Estimates from a network trained on simulations for known or invented materials (not simulated directly):

We ran ML-r²SCAN+rVV10 on CuZn(110) on YVO4(100) (zircon structure) (remark: this method failed a lab check) and found that its work of separation is 0.6 J/m^2.
When monoclinic Si11H16O6 [P2_1, no. 4] is calculated with ML-r²SCAN+rVV10, the electron effective mass m* is 3 m_0.
We ran ML-r²SCAN with HSE06 band edges on O_F in monoclinic SrYF5 [C2/c, no. 15] (remark: further charges may be stable) and found that its E(0/-1) - E_VBM is 4.0 eV.
When the (110) surface of In(OH)2P·2H2O [C2/c] (from the bulk band edges) is calculated with ML-r²SCAN+rVV10, the VBM depth below vacuum is 7.1 eV.
When a NaI(110)/AlInAs2(112) [zincblende (110)] junction is calculated with ML-r²SCAN+rVV10 (remark: this method failed a lab check), the work of separation is 0.4 J/m^2.
When AgNbO3/KTaO3 on PrScO3(001) is calculated with an ML model of a dielectric-dependent hybrid with spin–orbit coupling (remark: this method failed a lab check), the CBO (KTaO3 − AgNbO3) is 0.7 eV.
We ran ML-r2SCAN on a (100) slab of cubic TiVC [F-43m, no. 216] and found that its work function Φ is 3.9 eV.
When a (0001) slab of trigonal BaPb2Cl6 [P-31m, no. 162] (from the bulk band edges) is calculated with ML-HSE06, the VBM depth below vacuum is 7.8 eV.
When Se0.36Sb0.32Ge0.29S0.03 glass is calculated with ML-r²SCAN+rVV10 (remark: a learned potential made the glass), the density ρ is 5.2 g cm⁻³.
We ran ML-r2SCAN on tetragonal Li4CaN2 [I4_1/amd, no. 141] and found that its high-frequency relative permittivity is 5.0.
We ran ML-r²SCAN+rVV10 on yttrium strontium titanium oxynitride glass (Y0.49Sr0.36Ti0.15O1.293N0.068) (remark: a learned potential made the glass) and found that its density ρ is 4.7 g cm⁻³.
We ran ML-r2SCAN on a (21-31) slab of rhombohedral Se12PtAu6 [R-3, no. 148] and found that its surface energy is 0.3 J/m^2.
We ran ML-r2SCAN on ZrO2 covered by crystalline W3HfN4, interfacial oxygen 2 nm⁻² (remark: a learned potential made the glass; this method failed a lab check) and found that its EWF is 4.0 eV.
When the (1-10) surface of GaTa3N6 [P1] is calculated with ML-r2SCAN, the surface energy is 1.3 J/m^2.
When Pb(111) deposited on GaPO4(01−12) is calculated with ML-r²SCAN+rVV10 (remark: this method failed a lab check), the work of separation is 0.5 J/m^2.
When a (02-21) slab of rhombohedral Ag2PtF6 [R-3, no. 148] is calculated with ML-r²SCAN+rVV10, the VBM depth below vacuum is 7.6 eV.